C14H17IO3(010) surface (P-1, No. 2) | ML-r2SCAN+rVV10 | E_vac − E_VBM: 5.31 eV
Co6 Fe5 Ti1 (Cmmm, No. 65) | ML-r²SCAN | plasma energy ħω_p: 4.76 eV
Al2 Cu3 Ni1 Zr2 (P3m1, No. 156) | ML-r²SCAN | bulk modulus K: 144 GPa
Ca13Y2Ni15Sb2Pd2 (R-3m) | ML-r²SCAN | G: 32.2 GPa
Mn3Ca2Ge3 (Cmcm), (011) surface | ML-r²SCAN | surface energy γ: 0.98 J m⁻²
La2PtPd3Ge4 (P-4m2) | ML-r²SCAN | bulk modulus K: 121 GPa
lanthanum oxyorthosilicate (100) (X1 oxyorthosilicate structure) with an aluminum (111) overlayer | ML-r2SCAN+rVV10 with HSE06 band edges | n-type Schottky barrier height: 1.89 eV
amorphous BAlSiOxNy (B:Al:Si = 49:32:19, O:N = 55:45) | ML-r2SCAN+rVV10 (remark: a learned potential made the glass) | Young's modulus E: 120 GPa
Fm-3m MgS(100) on Pnma SrCaGe(001) | ML-r2SCAN+rVV10 with HSE06 band edges | valence band lineup (MgS measured from SrCaGe): -2.95 eV
RbHf4N5 (P63/mmc) | ML-HSE06 | estimated VBM–CBM gap: 0.00 eV
Cu1 S2 Y1(101) surface (Pnma, No. 62) | ML-r2SCAN+rVV10 | surface energy γ: 0.71 J m⁻²
aluminum fluoride (11−20) (rhombohedral trifluoride structure) with an AgMg (110) overlayer | ML-r2SCAN+rVV10 with HSE06 band edges | n-type Schottky barrier height: 1.82 eV
zinc oxide (000-1)/diruthenium phosphide interface | ML-r²SCAN | specific interface energy γ_i: 1.35 J m⁻²
tungsten dioxide (100) (tugarinovite structure) with a platinum (001) overlayer | ML-r2SCAN+rVV10 (remark: this method failed a lab check) | interface separation energy: 2.22 J m⁻²
F6 Ge1 Ni1(12-32) surface (R-3, No. 148) | ML-r²SCAN | E_vac − E_VBM: 8.92 eV
TiGe2 on ZnO(000-1) | ML-r²SCAN | specific interface energy γ_i: -1.23 J m⁻²
gallium oxide (11−20) (corundum structure) with a titanium aluminide (101) overlayer | ML-r2SCAN+rVV10 (remark: this method failed a lab check) | interface separation energy: 2.69 J m⁻²
In0.0625Ga0.9375N/Al0.9375Ga0.0625N on GaN(0001) | ML-HSE06+SOC (remark: this method failed a lab check) | valence band lineup (In0.0625Ga0.9375N measured from Al0.9375Ga0.0625N): 0.58 eV
amorphous SiCaOxNy (Si:Ca = 62:38, O:N = 50:50) | ML-r2SCAN+rVV10 (remark: a learned potential made the glass) | mass density (ρ): 2.90 g/cc
tetragonal Mn2Au (001) contact to rock-salt sodium iodide (110), fit 3 | ML-r2SCAN+rVV10 with HSE06 band edges (remark: this method failed a lab check) | n-type Schottky barrier height: 1.77 eV
Ba2Sc6Zn3Co9Pb4 (I-42m) | ML-r²SCAN | estimated VBM–CBM gap: 0.00 eV
Al0.5B0.5Te1.09N0.27 deposited on gallium nitride | ML-r2SCAN with hybrid band edges (remark: a learned potential made the glass; this method failed a lab check) | conduction-edge offset (Al0.5B0.5Te1.09N0.27 relative to GaN): 1.51 eV
H15C19N4 (Ibam) | ML-r2SCAN+rVV10 | formation enthalpy: 0.05 eV per atom
Zn3Ta–zirconia interface | ML-r²SCAN (remark: a learned potential made the glass) | work of adhesion W_ad for rigid separation: 1.19 J m⁻²